Calculated results with some random noise added

We ran approximate HSE on the S_{C}–Ge_{Si} pair in 4H-silicon carbide and found that its Eb for Ge_{Si}[0] + S_{C}[0] → (Ge_{Si}-S_{C})[0] (positive means attraction) is 0 eV.